Estimates from a network trained on simulations for known or invented materials:

ML-DFT (r2SCAN) predicts that K3ZnH5 (Pbcm) has an electron effective mass m* of 0.85 m₀.
ML-DFT (r2SCAN) predicts that SrCPH6I3 (P2) has a static dielectric constant ε0 of 6.7.
ML-r2SCAN+rVV10 with HSE06 band edges gives Ti2CCl2/ML ZrSe2 (remark: this method failed a lab check) a Schottky barrier Φn of 0.23 eV.
ML-DFT (r2SCAN) predicts that Y9Mn3Zn9Cu6Ni10 (Pmma) has a bare plasma frequency ωpl of 2.32 eV.
ML-DFT (PBEsol) gives GaB2 (P6/mmm) a resistivity ρ at 300 K of 4.24 uOhm cm.
ML-r2SCAN+rVV10 with HSE06 band edges predicts that Se on Mn's site in MnZnSe2 (P-4m2) (in the growth that favours it most) (remark: further charges may be stable) has a formation energy with the Fermi level at midgap of 1.65 eV.
ML-r2SCAN+rVV10 predicts that Hf4V6P6Pd5 (P2/c) has a bulk modulus of 172 GPa.
ML-DFT (r2SCAN) gives CuZn on Si(001), with segregated F an interface energy E_int of 0.29 J m-2.
an ML model of a dielectric-dependent hybrid+SOC predicts that the BaHfxSn1−xO3 (x = 0.5)/KNbO3 heterojunction grown on BaSnO3(001) (remark: this method failed a lab check) has a valence-band edge of BaHf0.5Sn0.5O3 above that of KNbO3 of -0.66 eV.
ML-DFT (r2SCAN) gives the Co host with Ba solute at T = 400 K a segregation free energy at grain boundaries (ΔF_seg) of -2.22 eV.
ML-DFT (r2SCAN) predicts that Pd6GaAl (P4/mmm) has a bulk modulus of 179 GPa.
ML-DFT (r2SCAN) predicts that the (10-1) surface of Rb3La6AgH2O12 (P-1) has a γ_surf of 0.53 J m-2.